Compound	Space group	System	Theory	Remark	Result
amorphous SiO$_{2}$/HfO$_{2}$ with a mixed-oxide dipole layer (75% Te, 25% Be)	-	-	ML-r²SCAN	a learned potential made the glass; this method failed a lab check; the HfO2 is largely crystalline	ΔV$_{T}$ -0.705 V
B$_{2}$NiTeO$_{6}$	R3, no. 146	-	ML-HSE	-	predicted electronic band gap 4.20 eV
La3Te	Cmcm	(112) surface	ML-r2SCAN+rVV10	-	electron work function 2.97 eV
Sr2Sn3In	Cm	-	ML-r²SCAN	-	B$_{0}$ 37.6 GPa
Bi$_{3}$Cd$_{4}$Rb	P4/mmm, no. 123	-	ML-r²SCAN	-	B$_{0}$ 23.4 GPa
glassy As$_{23}$Sb$_{51}$Te$_{26}$	-	-	an ML model of a learned potential	-	density (d) 5.92 g/cm³
Mg2Ti5N7	C2/m	-	ML-r²SCAN	-	predicted electronic band gap 0.00 eV
BeAl$_{2}$O$_{4}$(100) [Pnma]/BaTiO$_{3}$(010) [Amm2] interface	-	-	ML-r2SCAN+rVV10	this method failed a lab check	interfacial work of separation 1.98 J/m²